Predictions of a model fitted to DFT (not simulated directly):

[ML-r²SCAN] CaGaC3 [P6/mmm], neutral Ca vacancy, Ca-rich: E_form = 2.2 eV
[ML-r²SCAN] Hf2VC3 [P-3m1, no. 164], neutral carbon vacancy, carbon-rich environment: E_form = 0.2 eV
[ML-r²SCAN] barium metaniobate (BaNb2O6) [P-31m, no. 162], neutral oxygen vacancy, oxygen-rich environment: E_form = 5.8 eV
[ML-r²SCAN] Si2Ir9Zn [P4/mmm], neutral Ir vacancy, Ir-rich: E_form = 1.0 eV
[ML-r2SCAN+rVV10] AgAlSeS [Cc, no. 9], neutral sulfur vacancy, sulfur-rich environment: E_form = 3.1 eV
[ML-r²SCAN] Fe2Sr3SO8 [R-3m, no. 166], neutral oxygen vacancy, oxygen-rich environment: E_form = 3.5 eV
[ML-r²SCAN] CuICN [R3m], neutral I vacancy, I-rich: E_form = 2.0 eV
[ML-r2SCAN+rVV10] Be8SnTe10 [P2221], neutral Be vacancy, Be-rich: E_form = 1.5 eV
[ML-r²SCAN] Sc3Ni4Al4 [Immm, no. 71], neutral nickel vacancy, nickel-rich environment: E_form = 1.4 eV
[ML-r²SCAN] Li4CuIrAu4 [R-3m, no. 166], neutral iridium vacancy, iridium-rich environment: E_form = 0.3 eV
[ML-r²SCAN] palladium(II) disulfate (PdS2O7) [P-1, no. 2], neutral oxygen vacancy, oxygen-rich environment: E_form = 2.1 eV
[ML-r²SCAN] In2SnO2 [I4/mmm, no. 139], neutral tin vacancy, tin-rich environment: E_form = 0.6 eV
[ML-r²SCAN] aluminum vanadate (AlVO4) [I41/a, no. 88], neutral aluminum vacancy, aluminum-rich environment: E_form = 11.9 eV
[ML-r²SCAN] BeSnB2Mo2S8O4 [P-1], neutral S vacancy, S-rich: E_form = 1.5 eV
[ML-r2SCAN+rVV10] Ru3SeS5 [P21, no. 4], neutral sulfur vacancy, sulfur-rich environment: E_form = 3.6 eV
[ML-r²SCAN] Sr3Sc(LuO3)3 [R-3], neutral Sc vacancy, Sc-rich: E_form = 13.4 eV
[ML-r²SCAN] ScZnAs [F-43m, no. 216], neutral zinc vacancy, zinc-rich environment: E_form = -0.5 eV
[ML-r²SCAN] YIr2Al2 [I4/mmm, no. 139], neutral aluminum vacancy, aluminum-rich environment: E_form = 3.1 eV
[ML-r2SCAN+rVV10] K3Er4TiCu3Se10S [Cmcm, no. 63], neutral potassium vacancy, potassium-rich environment: E_form = 3.0 eV
[ML-GGA-PBEsol] U2Rh2Sn [P4/mbm, no. 127], neutral tin vacancy, tin-rich environment: E_form = 2.6 eV
[ML-r²SCAN] Ca3Au6In [P21/m, no. 11], neutral calcium vacancy, calcium-rich environment: E_form = 2.6 eV
[ML-GGA-PBEsol] Ni2V2F7 [Fd-3m, no. 227], neutral fluorine vacancy, fluorine-rich environment: E_form = 5.0 eV
[ML-r2SCAN+rVV10] RhPS4 [P-1, no. 2], neutral sulfur vacancy, sulfur-rich environment: E_form = 1.4 eV
[ML-r²SCAN] Mn5Ni10In4Bi [I4/m, no. 87], neutral indium vacancy, indium-rich environment: E_form = 1.9 eV
[ML-r²SCAN] calcium metatantalate (CaTa2O6) [R3, no. 146], neutral oxygen vacancy, oxygen-rich environment: E_form = 6.5 eV
[ML-r²SCAN] Nd2GaTe [R-3m, no. 166], neutral gallium vacancy, gallium-rich environment: E_form = 1.4 eV
[ML-r²SCAN] Hf12Mo4O15 [P4/mmm, no. 123], neutral oxygen vacancy, oxygen-rich environment: E_form = 5.1 eV
[ML-r²SCAN] Al2MoO6 [P42/mnm, no. 136], neutral molybdenum vacancy, molybdenum-rich environment: E_form = 14.3 eV
[ML-r²SCAN] V4AlN3 [P63/mmc, no. 194], neutral nitrogen vacancy, nitrogen-rich environment: E_form = 2.0 eV
[ML-r²SCAN] BaSbF5 [Pbcm, no. 57], neutral fluorine vacancy, fluorine-rich environment: E_form = 5.1 eV
[ML-r²SCAN] Ca2MnGaSe5 [Cmc21], neutral Ca vacancy, Ca-rich: E_form = 5.6 eV
[ML-r²SCAN] UHf2C3 [C2/m, no. 12], neutral carbon vacancy, carbon-rich environment: E_form = 1.9 eV